Estimated by a model fitted to DFT

## La(001)–SrMoO3(110) interface
surrogate r²SCAN+rVV10 results
remark: this method has passed no lab check, and failed one on pairs that react
interface separation energy: 2.32 J/m2

## cubic Mo(111)/cubic NbC(100) interface
surrogate r²SCAN+rVV10 results
work of separation per unit area: 3.14 J/m2

## cubic NdTe(100)/orthorhombic Cu3Sn(021) interface
surrogate r²SCAN+rVV10 results
work of separation per unit area: 1.35 J/m2

## Pnma BaCl2(001) on F-43m CdTe(111)B
surrogate r²SCAN+rVV10 results
work of separation per unit area: 0.53 J/m2